This document contains no calculations or measurements, only machine-learned estimates of what each named method would give. Some random noise has been added.

We report the ML-estimated HSE complex binding energy (neutral pair from neutral constituents, positive if bound) for a vacancy of Si next to Pd on Ge's site in zinc-blende SiGe (F-43m, an ordered alloy) as 1.90 eV.
Property: binding energy for neutral pair from neutral constituents (positive if bound); system: a Pd–Mn defect pair (Pd_i–Mn_Si) in zinc-blende SiGe (F-43m, no. 216, an ordered alloy); ML-estimated HSE value: 1.5 eV.
Question: For a substitutional As impurity complexed with a substitutional Pt impurity in elemental silicon-I, what is the binding energy (positive if they attract) (between neutral defects) in ML-estimated HSE? Answer: about 1.3 eV.
This section concerns the defect in diamond cubic silicon made by adding one Mo atom in an interstitial position to a monovacancy with two Al substituted in its first shell (remark: all defects neutral), whose interstitial-to-cluster binding energy in ML-estimated HSE is 2.8 eV.
For a single Be2C2V defect in diamond-cubic Ge, the total complex binding energy (summed formation energies of the neutral constituents minus that of the neutral cluster) at the ML-estimated HSE level of theory is about 1.7 eV.
ML-estimated HSE capture energy (drop in energy on adding one neutral interstitial to the neutral cluster) for the Bi2V complex in α-Ge after capturing one Ag atom in an interstitial position: about 2.4 eV.
For a system consisting of the gold-zirconium pair (Auᵢ–Zrᵢ) in Si, the ML-estimated HSE Eb for neutral pair from neutral constituents (positive = bound) is 1.3 eV.
For a vacancy whose nearest neighbours include one N in diamond cubic Si (Fd-3m) with a single vanadium interstitial attached (remark: all defects neutral), ML-estimated HSE gives the incremental interstitial binding energy as 3.2 eV.
For reference, the ML-estimated HSE binding energy (positive if they attract) (between neutral defects) for a defect pair of a vanadium substitutional on Si and a Ru interstitial defect in zincblende Si0.5Ge0.5 (F-43m, ordered arrangement of the alloy atoms) is about 1.2 eV.
For a vacancy of Ge next to Zn on Ge's site in diamond-cubic Ge (Fd-3m), the Eb (neutral defects, energy cost of separating the pair) at the ML-estimated HSE level of theory is about 1.0 eV.
Result for the vacancy-centred Ga4V cluster in diamond cubic silicon after capturing an interstitial Sc atom, ML-estimated HSE level, interstitial trapping energy (energy before capture minus energy after, neutral charge states throughout): 1.9 eV.
Result for La on Si's site next to interstitial Pt in diamond cubic Si (Fd-3m), ML-estimated HSE level, binding energy of the complex (neutral defects, positive means attraction): about 2.7 eV.
We consider an interstitial N atom bound to the dopant-decorated vacancy Sn3V in germanium (remark: all defects neutral), for which the ML-estimated HSE binding energy of the added interstitial is 2.8 eV.
For the binding energy (positive if they attract) (between neutral defects) of Bᵢ–Li(Ge) in zinc-blende SiGe (atomically ordered alloy), ML-estimated HSE yields 5.7 eV.
